Machine-learning estimates (not first-principles results).

monoclinic C18H26N2Se2Sn [C2] by ML-r2SCAN+rVV10 → average electron effective mass 4.0 m₀
Sr3Y2Cu2PtO10 [C2/m] by ML-r2SCAN and HSE06 → low-frequency dielectric constant 13.9
tetragonal C11H13NO4 [P4_2/nmc] by ML-r2SCAN+rVV10 → average electron effective mass 5.8 m₀
Li3Ca9Mg4Pt8 [P3], (11-21) surface by ML-GGA-PBEsol → specific surface energy 0.86 J/m^2
orthorhombic V4BC2 [Cmcm], (132) facet by ML-r²SCAN → specific surface energy 2.85 J/m^2
rhombohedral ZnAl4Sb4S [R3m] by ML-r²SCAN → clamped-ion permittivity ε_∞ computed with the r2SCAN functional 9.3
Pnma Fe3C(010) on R-3c Ga2O3(0001) by ML-r2SCAN+rVV10 with HSE06 band edges (remark: this method failed a lab check) → n-type Schottky barrier 1.03 eV
BaCo2 [Fd-3m] by ML-r²SCAN → predicted energy band gap 0.00 eV
amorphous Co52Fe21B17Nb10 by ML-r²SCAN (remark: a learned potential made the glass; the modulus is about 15% above a fully relaxed glass's) → Young's modulus (Y) 174 GPa
Sr4ScTa3O12 [Im-3m], (100) surface by ML-r²SCAN → electron work function 2.30 eV
amorphous Sb50Te40Se10 by ML-r2SCAN with HSE06's shift (remark: a learned potential made the glass; this method failed a lab check) → predicted E_Tauc 0.54 eV
cubic Ta2CoRu [Fm-3m], (331) facet by ML-r²SCAN → electron work function 4.28 eV
InGaAs (In content 62.5%)/GaAsSb (Sb content 25%) on a (001) GaAs substrate by ML-HSE06 + SOC (remark: this method failed a lab check) → conduction band offset E_c(GaAs0.75Sb0.25) − E_c(In0.625Ga0.375As) 0.50 eV
orthorhombic NbCr2N2 [Cmcm] by ML-r²SCAN → predicted energy band gap 0.00 eV
KNbB2O6 [Pmn21] by ML-r²SCAN → predicted energy band gap 3.89 eV
orthorhombic ScP3O6 [Cmc2_1], (130) facet by ML-RPBE → RPBE adsorption energy of H 0.54 eV
Ca2TaGa3Ni2 [Pmm2] by ML-r²SCAN → intraband plasma frequency 3.21 eV
hexagonal Zr2Sc6Zn6Ga6Cu [P-62m] by ML-GGA-PBEsol → room-temperature resistivity 53 uOhm cm
Nb2CrIrSi [R3m] by ML-r2SCAN, quasi-harmonic to first order → mean linear thermal expansion coefficient at 300 K from r2SCAN 6.6 10⁻⁶/K
amorphous B60Zn34Al6 oxide by ML-r2SCAN+rVV10 (remark: a learned potential made the glass) → Young's modulus (Y) 63 GPa
monoclinic Rb4Al9S9 [P2/c] by ML-r²SCAN → average electron effective mass 1.04 m₀
monoclinic C6H14N4O4S [C2/c] by ML-r2SCAN+rVV10 → average electron effective mass 5.5 m₀
trigonal Cs2Cr(NO3)5 [P3_221], chromium–cesium anti-site defect pair, charge: 0 by ML-r2SCAN+U → total energy change on exchanging the positions of two nearby atoms 5.04 eV
YZn2SbO6 [R3] by ML-r²SCAN → E_f -2.17 eV per atom